Neural-network predictions for known or invented materials (not first-principles results)

* ZnGeAs2 (zinc germanium diarsenide) [I-42d], H interstitial defect (H_i): an ML model of the study of a defect (r2SCAN, against HSE06's band edges) (remark: further charges may be stable) defect formation energy at mid-gap under the most favorable growth conditions 1.79 eV